Approximate values from a learned model for real and hypothetical materials

Al0.43Hf0.34Si0.23OxNy glass (N/(N+O) = 0.61) by ML-r2SCAN+rVV10 (remark: a learned potential made the glass) -> material density 5.88 g cm⁻³
Al0.69Hf0.31OxNy glass (N/(N+O) = 0.34) by ML-r2SCAN+rVV10 (remark: a learned potential made the glass) -> material density 5.69 g cm⁻³